Q: What does ML-HSE06 with spin–orbit coupling give for the interface of In0.3125Ga0.6875As0.6875Sb0.3125 with Al0.75Ga0.25As0.25Sb0.75, coherently strained to (001)-oriented GaAs (remark: this method failed a lab check)?
A: The valence band offset ΔEv (positive if lower in Al0.75Ga0.25As0.25Sb0.75) is 0.00 eV.

Task: estimate the ML-HSE06 with spin–orbit coupling result for the interface of Zn0.9375Mg0.0625S0.0625Se0.9375 with silicon, coherently strained to (001)-oriented Si0.75Ge0.25 (remark: this method failed a lab check).
Answer: valence band offset ΔEv (positive if lower in Si) -0.64 eV